# Machine-learning estimates for possibly hypothetical materials (not simulated directly)

With ML-r2SCAN, against HSE06's band edges, we obtain for interstitial As in LuTaO4 [P2/c] an ionization energy of the deepest defect level, measured from the nearer band edge of 2.72 eV.
Calculations on an Au_i center in Li2CdCl4 [Imma, no. 74] with ML-r2SCAN, against HSE06's band edges yield an ionization energy of the deepest defect level, measured from the nearer band edge of 1.54 eV.
With ML-r2SCAN, against HSE06's band edges, we obtain for a F_i center in strontium hafnate [I4/mcm, no. 140] an ionization energy of the deepest defect level, measured from the nearer band edge of 1.40 eV.
Calculations on a H_i center in germanium diarsenide [Pbam, no. 55] with ML-r2SCAN+rVV10, against HSE06's band edges yield an ionization energy of the deepest defect level, measured from the nearer band edge of 0.403 eV.